* tetragonal ScAsO$_{4}$ (scandium arsenate) (I-4, tetragonal), for T = 300 K: ML-r2SCAN lattice thermal conductivity 3.58 W/(m K)
* monoclinic Sc$_{14}$Si$_{2}$Ge$_{8}$O$_{41}$ (C2/c, monoclinic), for T = 300 K: ML-r2SCAN lattice thermal conductivity 4.5 W/(m K)